Surrogate-model predictions

Within ML-estimated r2SCAN+rVV10, mercuric fluoride (111) with a praseodymium oxysulfide (0001) overlayer is found to have a work of separation of 1.78 J/m².